Values estimated by a neural network for materials that may not exist.

With ML-r2SCAN+rVV10 shifted to the HSE06 gap, we obtain for N₁₁H₁₂O₂S₂ (space group P2₁, #4) a real refractive index (589 nm) of 1.7. Calculations on V₂Zn₇Ga₂Rh (space group P1̄, #2) with ML-DFT (r2SCAN) yield a transport spin polarization P_t of 2 %. With ML-DFT (r2SCAN), we obtain for NiGa3 (space group Pm-3m) a magnitude of the spin polarisation P at the Fermi energy of 4 %. Calculations on Mg₅Cu₆Sb (space group R3̄, #148) with ML-DFT (r2SCAN) yield a ρλ figure of merit along the worst transport axis of 18 ×10⁻¹⁶ Ω m². With ML-r2SCAN+rVV10, we obtain for a film of orthorhombic CuTe (001) on tetragonal MnF₂ (110) a shortest film–substrate distance of 3.1 Å. With ML-hybrid DFT (HSE06), we obtain for Mg₁₈SnTe₂O₂₄ (space group P3m1, #156) a n of 1.8. With ML-r2SCAN with spin–orbit coupling, we obtain for TlAgZrSe₃ (space group P2₁/m, #11) an energy separation of the spin-split conduction bands of 0 meV. Calculations on a film of orthorhombic CaBr₂ (100) on orthorhombic Y₃TaO₇ (100) with ML-r2SCAN+rVV10 yield an interface dipole of 2.7 eV. With ML-DFT (r2SCAN), we obtain for MgBeSeS (space group R3m, #160) (at 300 K) a four-phonon share of heat-carrying phonon scattering in per cent of 7. Calculations on Mn₂CuB₆IrOs (space group Ibam, #72) with ML-DFT (r2SCAN) (remark: probably metallic, and in good metals electrons carry most of the heat) yield an amorphous limit of the lattice thermal conductivity of 1.7 W/mK. With ML-DFT (r2SCAN), we obtain for Ca2Rh3In (space group P63/mmc) an imaginary part of the interband dielectric function at 1.25 eV of 33. Calculations on NaHgBrClF₄ (space group P3m1, #156) with ML-r2SCAN with spin–orbit coupling yield an energy separation of the spin-split conduction bands of 0 meV.